Surrogate-model predictions

According to ML-predicted r2SCAN+rVV10, trigonal Ti₆O(0001) deposited on orthorhombic Ni₃B(010) has a work of separation of 5.8 J/m².
According to ML-predicted r2SCAN+rVV10, hexagonal WN(0001) deposited on cubic ThN(100) has a work of separation of 4.83 J/m².
According to ML-predicted r2SCAN+rVV10, the Ta-terminated Ta₂AlC(0001)–Ba(110) interface (remark: this method has passed no lab check, and failed one on pairs that react) has a work of separation of 1.93 J/m².
According to ML-predicted r2SCAN+rVV10, TaN(112̄0) (P6̄2m) deposited on rhombohedral NiCl₂(0001) (remark: this method failed a lab check: work of separation) has a work of separation of 0.28 J/m².